According to ML-r²SCAN, CN3V6 (P1, triclinic) has a formation energy of -0.99 eV/atom.

At the ML-r²SCAN level, Mn2Ti6V (C2/m, monoclinic) shows a formation energy of -0.03 eV/atom.